Machine-learning estimates, not calculations

Compound	System	Method	Binding energy (positive if they attract) (Fermi level at mid-gap) [eV]
gallium(III) nitride	C interstitial defect adjacent to a H interstitial defect (C$_{i}$–H$_{i}$)	ML-HSE06	1.24